Estimates, from a fitted model

ML-estimated lattice constant a [Å]:
Ba$_{5}$As$_{3}$ (P6$_{3}$/mcm, no. 193) is 9.61
S10Sb7 (R32) is 5.811
SiNiRuRh (Fm-3m) is 5.725
TmCu3(OH)6Cl3 (P-3m1) is 6.89
TaCu3O4 (P-43m) is 4.805
TmRe3Fe4O12 (Im-3) is 8.10
CePd2.79Ge1.21 (I4/mmm) is 7.11
Ho$_{3}$SbRh (Pm$\bar{3}$m, no. 221) is 6.67